Surrogate-model predictions

hexagonal magnesium (10-10)/4H silicon carbide (0001)A interface by ML-r2SCAN+rVV10 (remark: this method failed a lab check: work of separation) => interfacial work of separation 3.06 J m⁻²
L12 PaIr3 (111)/hexagonal niobium nitride (10-10) interface by ML-r2SCAN+rVV10 => interfacial work of separation 2.85 J m⁻²